Estimates, from a fitted model

For each compound: ML-estimated coefficient of linear thermal expansion [10⁻⁶/K]; ML-estimated atomic volume [Å³]; ML-estimated thermal conductivity [W/m·K]; ML-estimated bulk modulus [GPa]; ML-estimated rigidity modulus [GPa]
ZrGeCo is 10.3 15.46 7.1 157 90
Nb2AlN is 8.4 13.78 23.6 198 110
Fe₀.₁Mn₀.₉H₄N₂ is 18.5 9.24 3.92 32.1 17
KGaSi₂O₆ is 9.6 12.82 3.83 75 48
Ba₀.₈La₀.₂B₆ is 5.7 11.04 18.6 149 130
BaF₃ is 21.8 15.53 1.74 55 22
Ce3Gd2Mo3Cl3O15 is 10.5 15.73 2.09 83 37
ordered Ga₀.₅Al₀.₅F₃ (No. 148) is 21.2 11.28 7.7 34.0 53
TiSiO4 is 4.9 10.76 6.1 173 90
Sm₃Os₂O₉ is 7.5 12.57 2.83 163 70
I₃N is 40.2 36.8 1.11 8.4 5.3
P₂CSe (No. 194) is 18.9 22.3 7.0 13.7 9
ZnO₀.₈₅S₀.₁₅ is 5.9 13.10 10.7 123 41
Pb₀.₅₅Mg₀.₄₅Se is 16.0 25.3 0.88 48.5 27
Pb₀.₈₆Sn₀.₁₄S is 21.0 25.9 0.84 48.2 27
FeCrO4 is 10.7 12.28 5.3 70 44